Rough figures, taken from calculations and perturbed at random.

With approximate r2SCAN with HSE06 band edges, the Schottky barrier Φ$_{p}$ for ScIr on 3C-SiC(110) (remark: this method failed its lab check) is about 2.5 eV.
Within the approximate r2SCAN with HSE06 band edges approximation, the Schottky barrier Φ$_{p}$ for the interface between YGa$_{2}$ and AlGaN$_{2}$(000$\bar{1}$) (remark: this method failed its lab check) takes the value 2.37 eV.
Question: For the a-HfO$_{2}$/Pd$_{3}$Hf interface (remark: a learned potential made the glass; doubtful), what is the Schottky barrier Φ$_{p}$ in approximate r2SCAN with HSE06 band edges? Answer: about 3.76 eV.
Turning to a bcc W(100)/rock-salt TbN(100) Schottky contact (remark: this method failed a lab check: a barrier's change between two metals on one substrate; 4f levels left out), the approximate r2SCAN+rVV10 with HSE06 band edges Schottky barrier Φ$_{p}$ amounts to about 0.8 eV.
[approximate r2SCAN with HSE06 band edges] The Schottky barrier Φ$_{p}$ for the interface between MgCu$_{2}$ and O-terminated diamond(001) (remark: this method failed its lab check) is about 1.2 eV.
At the approximate r2SCAN with HSE06 band edges level, the Schottky barrier Φ$_{p}$ for YRh on CdZnTe2(001) (remark: this method failed its lab check) is 0.91 eV.
We consider Im-3m Mo(110) on Pbcn AlTaO4(010) (remark: this method failed a lab check: a barrier's change between two metals on one substrate), for which the approximate r2SCAN+rVV10 with HSE06 band edges Schottky barrier Φ$_{p}$ is about 4.36 eV.
The approximate r2SCAN+rVV10 with HSE06 band edges result for the Schottky barrier Φ$_{p}$ of P41212 Ti5Si4(100) on P-3m1 La2O2S(0001) (remark: this method failed a lab check: a barrier's change between two metals on one substrate) is 3.22 eV.
For the Schottky barrier Φ$_{p}$ of Cmcm HfGe2(010) on I4/mmm Ba3In2O6(001) (remark: this method failed a lab check: a barrier's change between two metals on one substrate), approximate r2SCAN+rVV10 with HSE06 band edges yields 2.3 eV.
The approximate r2SCAN with HSE06 band edges data give the Schottky barrier Φ$_{p}$ for NbRh on InAlP2(001) (remark: this method failed its lab check) as 0.9 eV.
The approximate r2SCAN with HSE06 band edges value of the Schottky barrier Φ$_{p}$ for the interface between Au$_{2}$Ga and Ge(110) (remark: this method failed its lab check) is about -0.04 eV.
For a system consisting of a hexagonal MoN(11$\bar{2}$0)/hexagonal MoS$_{2}$(0001) Schottky contact (remark: this method failed a lab check: a barrier's change between two metals on one substrate), the approximate r2SCAN+rVV10 with HSE06 band edges Schottky barrier Φ$_{p}$ is 0.77 eV.
For a system consisting of a tetragonal YSi$_{2}$(001)/rhombohedral Ba$_{2}$NF(10$\bar{1}$4) Schottky contact (remark: this method failed a lab check: a barrier's change between two metals on one substrate), the approximate r2SCAN+rVV10 with HSE06 band edges Schottky barrier Φ$_{p}$ is about 2.0 eV.
Method: approximate r2SCAN with hybrid band edges; property: valence band offset (4H-SiC relative to Ta$_{0.9}$Zr$_{0.1}$O$_{2.45}$); structure: 4H-SiC covered by a-Ta$_{0.9}$Zr$_{0.1}$O$_{2.45}$ (remark: a learned potential made the glass); value: about 2.25 eV.
For amorphous Ta0.7Pr0.3O2.2 on GaN (remark: a learned potential made the glass; 4f levels left out), the approximate r2SCAN with hybrid band edges valence band offset (GaN relative to Ta$_{0.7}$Pr$_{0.3}$O$_{2.2}$) is 1.01 eV.
Approximate r2SCAN with hybrid band edges | amorphous Al0.9P0.1O1.6 on GaN (remark: a learned potential made the glass) | valence band offset (GaN relative to Al$_{0.9}$P$_{0.1}$O$_{1.6}$) | 1.24 eV
